Surrogate-model predictions

estimated HSE06 predicts that a complex of substitutional fluorine on the carbon sublattice and indium on the silicon site in 4H-SiC has a complex binding energy, F_C(+1) + In_Si(-1) → F_C–In_Si(0) of 1.76 eV.

surrogate HSE06 gives a single K interstitial with P substituting for Si as its nearest neighbour in α-quartz SiO2 a binding energy evaluated at the valence band's top of -1.16 eV.

estimated HSE06 predicts that Si substituting for Zn in the first coordination shell of the Y_Zn substitutional defect in zinc-blende ZnS has a binding energy (positive if they attract) (between neutral defects) of 0.41 eV.

ML-predicted HSE06 gives one Li atom in an interstitial position paired with substitutional F on the As site at nearest-neighbour distance in zinc-blende GaAs a fixed-charge binding energy (q = +3) of -0.39 eV.

ML-HSE06 predicts that a nearest-neighbor pair of interstitial copper and sodium in place of one cerium atom in fluorite CeO2 has a neutral binding energy of 4.73 eV.

estimated HSE06 predicts that W at a site normally held by Hf directly beside Na on the Hf sublattice in monoclinic HfO2 (P21/c) has a binding energy for Na_Hf(-1) + W_Hf(+2) → Na_Hf–W_Hf(+1) of 0.75 eV.

ML-estimated HSE06 gives the Au_Si-Zn_Si pair in diamond cubic Si a binding energy, neutral complex from neutral partners of 1.68 eV.

surrogate HSE06 predicts that C in place of one O atom next to F replacing an O atom in rutile GeO2 (P42/mnm) has a pair binding energy at total charge 0 of 0.73 eV.

estimated HSE06 gives Mg on W's site next to Ti on W's site in bulk 2H-WS2 a binding energy of the pair in charge state -1 of 0.74 eV.

ML-HSE06 predicts that As on Sn's site next to a vacancy of Sn in litharge-type SnO has a Fermi-level-dependent binding energy at the conduction band's bottom of 0.43 eV.

ML-predicted HSE06 predicts that one Ti atom in place of a host C atom directly beside the N-on-C substitution in diamond has a binding energy (positive if they attract) (N_C(0) + Ti_C(0) → N_C–Ti_C(0)) of 2.16 eV.

ML-predicted HSE06 predicts that Li on Si's site next to a vacancy of N in sinoite (Si2N2O) has a binding energy (positive if they attract) (Li_Si(-1) + v_N(+1) → Li_Si–v_N(0)) of 3.64 eV.

ML-HSE06 gives a vacancy on the Si sublattice adjacent to a single Ba atom replacing Si in zircon (ZrSiO4) a binding energy with pair and constituents neutral of 3.07 eV.

ML-estimated HSE06 gives a complex of P substituting for O and Si at an Y site in cubic Y2O3 (Ia-3) a E_B (neutral) of 4.08 eV.

surrogate HSE06 predicts that the P_N-C_i complex in wurtzite GaN has a binding energy (Fermi level at the valence band's top) of 1.08 eV.

surrogate HSE06 gives a C interstitial beside a N atom occupying an O site in β-Ga2O3 a pair binding energy (N_O(0) + C_i(+2) → N_O–C_i(+2)) of 1 eV.

surrogate HSE06 predicts that one Sn atom in place of a host In atom with the Be_Ga substitutional defect as its nearest neighbour in InGaZnO4 (P2/m) (an ordered alloy) has a defect-pair binding energy for Be_Ga(0) + Sn_In(+1) → Be_Ga–Sn_In(+1) of 0 eV.

ML-predicted HSE06 predicts that the Hf_Ga-Mn_In pair in In0.5Ga0.5As, with In and Ga in alternate (001) planes (the real alloy is mostly random) has a pair binding energy for a Fermi level at the conduction band's bottom of 0.36 eV.

ML-predicted HSE06 predicts that a single Zr atom replacing Cd and a single H interstitial on neighbouring sites in zinc-blende CdTe has a defect-pair binding energy for Zr_Cd(+2) + H_i(+1) → Zr_Cd–H_i(+3) of -0.48 eV.

estimated HSE06 predicts that S on O's site next to Si on O's site in rhombohedral LaAlO3 has a binding energy (positive if they attract) (S_O(0) + Si_O(-2) → S_O–Si_O(-2)) of 0.42 eV.

ML-estimated HSE06 predicts that Na replacing a Hf atom beside substitutional Hf on the O sublattice in HfSiO4 (I41/amd) has a pair binding energy for a Fermi level at the conduction band's bottom of -1.87 eV.

ML-predicted HSE06 predicts that Se on O's site next to Ta on Zr's site in monoclinic ZrO2 (P21/c) has a reaction energy gain for Se_O(+2) + Ta_Zr(+1) → Se_O–Ta_Zr(+3) of -0.29 eV.

ML-HSE06 gives a complex of boron at a hafnium site and an iron atom at an interstitial site in Hf0.5Zr0.5O2 in hafnia's polar orthorhombic form, with Hf and Zr in alternate (001) planes a binding energy in the neutral charge state of 4.1 eV.

ML-estimated HSE06 predicts that a nearest-neighbor pair of a Hf atom occupying a Be site and As on the O site in wurtzite BeO (P63mc) has a Fermi-level-dependent binding energy at the conduction band's bottom of 0.24 eV.